# Estimates from a network trained on simulations for materials that may not exist

Crystal; Space group; Case; Method; Remark; Result
V2As4O15; P21, no. 4; -; ML-DFT-r2SCAN; -; electronic part of the relative permittivity (ε_el) 3.69
Bi; C2/m; dilute Sn solute; ML-r2SCAN+rVV10; -; solution enthalpy referenced to the pure solute element 0.20 eV
fcc copper(110) covered by monoclinic Zn3Mo2O9(10-2), coincidence cell 2; -; -; ML-r2SCAN+rVV10; this method failed a lab check; interface separation energy 1.18 J/m²
Sr4Sc2Au; Cm; -; ML-DFT-r2SCAN; -; E_f -0.13 eV/atom
Re2P on Si(110), with segregated B; -; -; ML-r2SCAN with HSE06 band edges; this method failed a lab check; electron injection barrier 0.61 eV
SrAg2SiTeSe3; P1, no. 1; -; ML-r2SCAN+rVV10; -; electron effective mass m* 0.274 m0
ZnMgCuAl; F-43m; (110) surface; ML-DFT-r2SCAN; -; work function 4.07 eV
Ti3Au in contact with aluminum nitride (000-1); -; -; ML-r2SCAN with HSE06 band edges; this method failed a lab check; electron injection barrier 1.30 eV
Hf2Pd4CuAu; P4/mmm, no. 123; (101) surface; ML-DFT-r2SCAN; -; work function 4.49 eV
AlTe; R-3m, no. 166; antimony-on-tellurium substitution (SbTe); ML-DFT-HSE06; further charges may be stable; (1-/0) CTL above the VBM 0.13 eV
CeErP2H2NO10; P-3m1, no. 164; -; ML-TASK; 4f levels left out; predicted band gap 1.85 eV
SrBiF5; C2/c, no. 15; (001) surface, from the bulk band edges; ML-DFT-HSE06; -; valence band maximum below the vacuum level 7.64 eV
ordered Ba0.8Ca0.2O; I4/m, no. 87; -; ML-DFT-r2SCAN; -; static dielectric constant 52.9
amorphous silicon calcium yttrium oxide (Ca/(Si+Ca+Y) = 0.18, Y/(Si+Ca+Y) = 0.11); -; -; ML-r2SCAN with HSE06's shift; "a learned potential made the glass; this method failed a lab check"; predicted optical band gap (Tauc) 6.66 eV
Ge2IrO6; P1, no. 1; -; ML-r2SCAN+U; -; predicted band gap 0.35 eV
gold(001) coating on yttrium tantalate (−111); -; -; ML-r2SCAN+rVV10 with HSE06 band edges; -; electron injection barrier 2.30 eV